O₁₂H₁₂BaCl₃N₂ (P-1) | ML-r2SCAN+rVV10 | conduction-band effective mass 17.8 mₑ
Ag₂Rb₃CsAs₂ (Pm) | ML-r2SCAN+rVV10 | conduction-band effective mass 0.38 mₑ
Dy₃CdO₂Fe₂H₈Br₃Cl₂ (P3) | ML-r2SCAN+rVV10, without spin-orbit coupling, over all directions | conduction-band effective mass 11.2 mₑ
CuYb₂BaO₅ (Pnma) | ML-DFT-r2SCAN | conduction-band effective mass 24.7 mₑ
SnHfS₃ (Pnma) | ML-r2SCAN+rVV10 | conduction-band effective mass 0.77 mₑ
C₁₄H₁₃AgN₂Se₁₀ (P-1) | ML-r2SCAN+rVV10 | conduction-band effective mass 2.34 mₑ
SnVBiO6 (Pbcn) | ML-r2SCAN+U | conduction-band effective mass 2.10 mₑ
Hg₆Tc₃Cd₂Br₁₉Cl₃ (I-4) | ML-r2SCAN+rVV10 | conduction-band effective mass 4.6 mₑ